Estimated by a model fitted to DFT

monoclinic HfO2 in P21/c, Na_Hf-P_Hf pair | ML-estimated HSE06 | binding energy (positive if they attract) (Na_Hf(-3) + P_Hf(-1) → Na_Hf–P_Hf(-4)) 0.1 eV
4H-SiC, complex of Mg substituting for Si and interstitial Co | ML-predicted HSE06 | binding energy (positive if they attract) (Mg_Si(0) + Co_i(+2) → Mg_Si–Co_i(+2)) 1.29 eV
α-Al2O3, Lu on Al's site next to Sc on Al's site | estimated HSE06 (remark: shallow levels aren't counted) | E_C − ε(+2/+1) 8.08 eV
wurtzite GaN, Sn on Ga's site next to Y on Ga's site | surrogate HSE06 | binding energy for E_F pinned at the conduction band's bottom -0.03 eV
ZrO2 in P21/c, interstitial Sn diffusion, monoclinic, charge +2 | surrogate HSE06 | hopping barrier for long-range diffusion 2.37 eV
wurtzite AlN in P63mc, N vacancy paired with a single Sn atom replacing Al at nearest-neighbour distance | surrogate HSE06 | binding energy for all-neutral constituents 3.15 eV